Estimates for ideal, clean interfaces

Within ML-r²SCAN+rVV10, R3m NiS(02-21) on P-3m1 Ge2As2Te5(0001) (remark: this method failed a lab check: work of separation) is found to have a work of separation of 0.6 J/m².

Pnma PtSi(011) on R-3m Ge4As2Te7(0001) was studied in ML-r²SCAN+rVV10 (remark: this method failed a lab check: work of separation), where its work of separation equals 0.7 J/m².

Within ML-r²SCAN+rVV10, Pm-3m ScPd3(110) on top of P63mc MoN(10-10) is found to have a work of separation of 3.4 J/m².

P4/mmm CuAu(110) on Pnma Sb2Se3(101) was studied in ML-r²SCAN+rVV10 (remark: this method failed a lab check: work of separation), where its work of separation equals 1 J/m².

P63/mmc AuSn(10-11) on top of Cmce LaOS(111) was studied in ML-r²SCAN+rVV10 (remark: this method failed a lab check: work of separation), where its work of separation equals 0.9 J/m².

Within ML-r²SCAN+rVV10, P3121 IrGe4(0001) on P-6m2 WC(10-11) is found to have a work of separation of 3.4 J/m².

Within ML-r²SCAN+rVV10, Pnma TiSi(110) on top of Pnma Ni2Si(001) is found to have a work of separation of 3.8 J/m².

Within ML-r²SCAN+rVV10, C2/m Sr2Ru3O10(100) on top of Pnnm RuP2(010) (remark: this method failed a lab check: work of separation) is found to have a work of separation of 0.5 J/m².

I-4 Zr3Te(100) on top of Pm-3m PdCu3(100) was studied in ML-r²SCAN+rVV10, where its work of separation equals 3 J/m².

Within ML-r²SCAN+rVV10, Fm-3m Pt(100) on top of I4/mcm Ta2B(001) is found to have a work of separation of 6.7 J/m².

Within ML-r²SCAN+rVV10, C2/m CoGe(110) on top of P63/mmc NbSe2(0001) is found to have a work of separation of 1.3 J/m².

Pt3Sn(111) on CaWO4(001) (scheelite structure) was studied in ML-r²SCAN+rVV10 (remark: this method failed a lab check: a work of adhesion's change between two substrates), where its work of separation equals 0.5 J/m².

Within ML-r²SCAN+rVV10, P-62m Pt2Ge(10-11) on top of Pm-3m Ca3SnO(110) (remark: this method failed a lab check: work of separation) is found to have a work of separation of 2.5 J/m².

Within ML-r²SCAN+rVV10, I4/mcm W5Si3(110) on P63/mmc Na3P(0001) (remark: this method failed a lab check: work of separation) is found to have a work of separation of 1.2 J/m².

P-6m2 ZrTe(10-11) on P-31m Ta2N(10-10) was studied in ML-r²SCAN+rVV10, where its work of separation equals 3.4 J/m².

Within ML-r²SCAN+rVV10, Cmc21 WP2(021) on top of Pm-3m MgPd(111) is found to have a work of separation of 2.4 J/m².